Estimates, from a fitted model

For each compound: ML-estimated elastic stiffness constant C12 [GPa]; ML-estimated compression modulus [gigapascals]
Al₃Eu is 22.8 60
B₂GeMo₅ is 163 272
CoO₄Pr₂ is 108 134
IO₄Ru₂Y is 105 95
O₇Ru₂Tb₂ is 139 197
Co₃F₁₂Fe is 14.5 29.1
CrCoPd is 131 171
Al₂Ge₃Mg₃O₁₂ [Ia3̄d] is 111 160
F₃RbSr is 21.0 42.7
Cl₃Tl is 9.6 12.9
Cu0.97Au0.03 is 123 143
Ta₀.₃W₀.₇ [Im3̄m] is 191 276
GaS₀.₃₅Se₀.₆₅ is 31.5 32.9
H₂₂O₄Te₅ is 6.1 8.6
NdRe is 66 91
Cu8.996O0.624Pd0.416Sn2.964 is 88 116
SrMg0.27Nb0.73O3 is 88 141
PbMg₀.₀₆Nb₀.₉₄O₃ is 75 98
Ni₇S₂ is 129 159
YCu2B2C is 115 156
O₅SSb₂ is 17.9 25.0
B₂HoNi₂V is 113 181
Ca₀.₉₈Mg₀.₀₂F₂ is 45.2 83
MgNi is 70 86